Machine-learning estimates for real and hypothetical materials.

With ML-r2SCAN+rVV10 and HSE06, we obtain for Ge$_{5}$H$_{4}$MnN$_{2}$O$_{5}$ (#4) a clamped-ion dielectric permittivity ε(∞) of 3.29.
With ML-r2SCAN, we obtain for amorphous Zn37Ta24Sb22Al17 oxide (remark: a learned potential made the glass) a static relative permittivity of 14.3.
With ML-r2SCAN, we obtain for K4Na12In4GeTe12 (I23) a ΔH$_{f}$ of -0.94 eV/atom.
With ML-r2SCAN, we obtain for the (001) surface of ZnGeF4 (P-1) an ionization energy of 6.89 eV.
With ML-r2SCAN with HSE06 band edges, we obtain for diamond(100) with a NiAs overlayer (remark: this method failed a lab check) an E$_{c}$ − E$_{F}$ at the interface of 4.41 eV.
With ML-HSE06, we obtain for the Ti$_{2}$SrO$_{5}$ (112) surface (#62) (from the bulk band edges) an ionization energy of 7.63 eV.
With ML-r2SCAN, we obtain for the PtSrAsO$_{6}$ (0001) surface (#149) a WF of 3.31 eV.
With ML-r2SCAN+rVV10, we obtain for MnCa4Se5 (I4) a predicted energy gap of 2.27 eV.
With ML-r2SCAN+rVV10, we obtain for non-crystalline As$_{4}$Ge$_{23}$Se$_{16}$Te$_{57}$ (remark: a learned potential made the glass) a mass density of 5.16 g cm⁻³.
With ML-r2SCAN, we obtain for PtZn6Ga8 (R-3) a predicted energy gap of 0.00 eV.
With ML-r2SCAN+U+rVV10, we obtain for Mg$_{3}$CdBr$_{8}$ (#2) (at 300 K) an isotope-pure lattice thermal conductivity (LTC) of 1.23 W m-1 K-1.
Calculations on the (310) surface of VSbO4 (Pbcn) with ML-r2SCAN+rVV10 yield an ionization energy of 7.19 eV.